Machine-learning estimates, not calculations

According to ML-estimated HSE06, Na on Al's site next to interstitial F in θ-Al2O3 has a pair binding energy at total charge +1 of 1.4 eV.

At the estimated HSE06 level, Li on Ga's site next to Ta on Ga's site in wurtzite GaN shows a E_B (neutral) of 5.93 eV.

At the surrogate HSE06 level, the N monovacancy directly beside an interstitial Cr atom in wurtzite AlN (P63mc) shows a binding energy (positive if they attract) (v_N(+1) + Cr_i(+1) → v_N–Cr_i(+2)) of 0.58 eV.

At the surrogate HSE06 level, one Mn atom in an interstitial position in the first coordination shell of a single Ag atom replacing Si in silicon shows a binding energy associated with Ag_Si(0) + Mn_i(+2) → Ag_Si–Mn_i(+2) of 1.08 eV.